At the ML-r2SCAN level, Cr₂ScMo₆ (space group C2/m) shows a ρ_0 × λ of 15 ×10⁻¹⁶ Ω m².
At the ML-r2SCAN level, Si₃O₃N₂ (space group Cm) shows a r2SCAN gap without SOC of 5.5 eV.
According to ML-r2SCAN, amorphous Co68B27P5 (remark: a learned potential made the glass) has an average atomic coordination of 12.
At the ML-r2SCAN level, InRhPdAl₅ (space group Imm2) shows a reflectivity at 550 nm of 57 %.